Surrogate-model predictions

ML-predicted hybrid DFT (HSE06) run on AlN, vanadium interstitial adjacent to a H interstitial finished: binding energy for H_i^+1 + vanadium_i^+1 → (H_i–vanadium_i)^+2 (energy released on pairing) = 0.88 eV